We used a machine-learned model to estimate what the named method would give for every value below; these are not calculations or measurements. Some random noise has been added.

As for Mg occupying one Ge site where BaSi meets Ge(111) (remark: an idealized interface), the segregation energy (best interface site versus semiconductor bulk, negative values favour pile-up) with surrogate r2SCAN comes out at -1.5 eV.
Turning to substitutional S at the interface between amorphous Sc2O3 and Si3Ge(001) (remark: an idealized interface; a learned potential made the glass), the surrogate r2SCAN interfacial segregation energy amounts to -1.4 eV.
If you need the solute segregation energy (energy with the dopant at its preferred interface site less that with it in the semiconductor) for an interstitial Sc atom at the Ga/Si(111) interface (remark: an idealized interface), surrogate r2SCAN gives -2.5 eV.
With exchange and correlation described by surrogate r2SCAN, the interfacial dopant segregation energy for an extra Ru atom between lattice sites at the interface between Ti2Ga3 and Si(001) (remark: an idealized interface) is -2.5 eV.
In surrogate r2SCAN, the dopant segregation energy associated with interstitial Cr placed at the La3In-on-Si(001) interface (remark: an idealized interface) is -2.1 eV.
For reference, the surrogate r2SCAN interfacial segregation energy (energy at the preferred interface site, taking the semiconductor interior as zero) for the Cr (bcc)/Si(111) interface with Ti at an interstitial site (remark: an idealized interface) is -2.47 eV.
Q: What is the surrogate r2SCAN segregation energy (dopant energy at the best interface site minus that inside the semiconductor) for Al on a host lattice site at the buried interface of VIr-covered Si(111) (remark: an idealized interface)? A: -1.7 eV.
Next is substitutional Bi on the Si site at the Si3Ge(001) face beneath a layer of amorphous Al0.5Ca0.5O0.91N0.23 (remark: an idealized interface; a learned potential made the glass), where surrogate r2SCAN puts the bulk-to-interface transfer energy (dopant energy at the best interface site minus that in the semiconductor) at -0.3 eV.
The interfacial segregation energy (energy at the preferred interface site, taking the semiconductor interior as zero) that surrogate r2SCAN assigns to the Mg_Si substitutional defect at the interface between Pt2Ge (Fe2P type) and Si(001) (remark: an idealized interface) is -3.7 eV.
Q: What is the surrogate r2SCAN segregation energy per dopant atom for Ga on the Si sublattice at the interface between TiNi2Ga and Si(001) (remark: an idealized interface)? A: -1.3 eV.
We report the surrogate r2SCAN segregation energy per dopant atom for AuAl2 on Si(001) with one Se atom in place of a host Si atom at the interface (remark: an idealized interface) as -2.3 eV.
For reference, the surrogate r2SCAN segregation energy (minimum dopant energy over interface sites minus its energy within the semiconductor) for one N atom in place of a host Ge atom at an interface site in the EuSi2/Ge(110) stack (remark: an idealized interface) is -4.6 eV.
Surrogate r2SCAN puts the segregation energy (negative when the best interface site is more stable than a site inside the semiconductor) for a single Ag interstitial at the interface between amorphous Zr0.6Tm0.4O1.54N0.17 and Si(001) (remark: an idealized interface; a learned potential made the glass) at -2.9 eV.
Note on interstitial Li located at the Si(001)/NiGe boundary (remark: an idealized interface): interface segregation energy (lowest-energy interface site minus semiconductor bulk site) with surrogate r2SCAN is -0.9 eV.
